Surrogate-model predictions

interface between W(110) and SnO2-terminated cubic perovskite-type BaSnO₃(001) by ML-predicted r²SCAN+rVV10 (remark: this method failed a lab check: a work of adhesion's change between two substrates) -> separation work 2.6 J m-2
Cmcm YSi(010) on a Pnma Co₂Si(100) substrate by ML-predicted r²SCAN+rVV10 -> ideal work of separation (W_sep) 3.8 J m-2